Surrogate-model predictions

## β-Si3N4, interstitial Cr next to interstitial K
surrogate HSE06 results
remark: shallow levels aren't counted
E(0/-1) − E_VBM: 4.6 eV

## α-quartz SiO2, Se_O-K_i complex
ML-HSE06 results
remark: shallow levels aren't counted
ε(+1/-1) referenced to the valence band edge: 6.15 eV

## fluorite CeO2, C_Ce-N_i pair
estimated HSE06 results
remark: shallow levels aren't counted
+1/-1 charge-state transition energy above the VBM: 2.28 eV

## monoclinic HfO2, Mg on Hf's site next to Te on O's site
ML-estimated HSE06 results
remark: shallow levels aren't counted
+6/+4 level, VBM-referenced: 0.6 eV

## C [Fd-3m], N on C's site next to interstitial vanadium (V, which isn't a vacancy)
ML-estimated HSE06 results
remark: shallow levels aren't counted
transition level above valence band (+1/0): 2.96 eV

## A-La2O3, N_O-Ti_La pair
ML-HSE06 results
remark: shallow levels aren't counted
-1/-2 level relative to the VBM: 4.63 eV

## c-Si, Co_i-H_i complex
ML-estimated HSE06 results
remark: shallow levels aren't counted
+2/0 thermodynamic level (from VBM): 0.06 eV

## zinc-blende SiGe, H atom at an interstitial site beside a Ni atom occupying a Si site, an ordered alloy
ML-predicted HSE06 results
remark: shallow levels aren't counted
+1/0 level, VBM-referenced: 0.1 eV

## HfZrO4 [Pc], In-on-Hf substitution directly beside one F atom in an interstitial position, an ordered alloy
surrogate HSE06 results
remark: shallow levels aren't counted
0/-1 level, VBM-referenced: 1.41 eV

## ZB GaAs, Lu_Ga-N_i pair
estimated HSE06 results
remark: shallow levels aren't counted
transition level for +1/0 relative to the VBM: 0.29 eV

## α-Al2O3, Ag on Al's site next to Na on Al's site
ML-HSE06 results
remark: shallow levels aren't counted
location of ε(+1/0) above the valence band edge: 0.57 eV

## bulk hexagonal BN, first-neighbour pair formed by Mg occupying one B site and Sn at a site normally held by B
ML-predicted HSE06 results
remark: shallow levels aren't counted
E(+2/+1) − E_VBM: 0.44 eV

## ZrSiO4 [I41/amd], complex of Nb at a site normally held by Zr and one C atom in place of a host Si atom at nearest-neighbour separation
ML-estimated HSE06 results
remark: shallow levels aren't counted
-2/-3 thermodynamic level (from VBM): 6.26 eV

## zinc-blende AlAs [F-43m], vacancy left by a missing Al atom next to Zr substituting for Al
ML-estimated HSE06 results
remark: shallow levels aren't counted
0/-1 thermodynamic level (from VBM): 0.76 eV

## 4H-SiC, interstitial O atom and a single Sc atom replacing Si on neighbouring sites
estimated HSE06 results
remark: shallow levels aren't counted
energy of the 0/-1 transition above the valence band top: 1.07 eV

## wurtzite GaN [P63mc], F at a site normally held by N and S on the N sublattice on neighbouring sites
ML-estimated HSE06 results
remark: shallow levels aren't counted
transition level above valence band (+3/+1): 1.94 eV

## orthorhombic Si2N2O, substitutional Se on the O site as a nearest neighbour of substitutional B on the Si site
estimated HSE06 results
remark: shallow levels aren't counted
transition level above valence band (+3/+2): 0.14 eV

## c-In2O3, interstitial Cl next to the S_O substitutional defect
ML-HSE06 results
remark: shallow levels aren't counted
position of the +5/+3 level above the VBM: 0.53 eV

## monoclinic ZrO2 [P21/c], nearest-neighbour pair of In at a site normally held by Zr and substitutional Na on the Zr site
estimated HSE06 results
remark: shallow levels aren't counted
-1/-2 ionization level above the VBM: 1.11 eV

## cuprite Cu2O, N on O's site next to a vacancy of Cu
surrogate HSE06 results
remark: shallow levels aren't counted
location of ε(-1/-2) above the valence band edge: 1.85 eV

## bulk 2H-MoS2, P in place of one S atom beside substitutional Ga on the Mo sublattice
surrogate HSE06 results
remark: shallow levels aren't counted
transition level above valence band (-2/-3): 1.08 eV

## wurtzite ZnO, Sb on the Zn sublattice and substitutional Ca on the Zn site side by side
ML-HSE06 results
remark: shallow levels aren't counted
transition level for +3/+2 relative to the VBM: 1.52 eV

## zinc-blende ZnSe, nearest-neighbor pair of interstitial Co and a S atom occupying a Se site
estimated HSE06 results
remark: shallow levels aren't counted
transition level above valence band (+1/0): 2.38 eV

## zinc-blende GaSb [F-43m], nearest-neighbour configuration of a single Nb atom replacing Ga and an interstitial F atom
ML-predicted HSE06 results
remark: shallow levels aren't counted
E(+1/-1) − E_VBM: 0.09 eV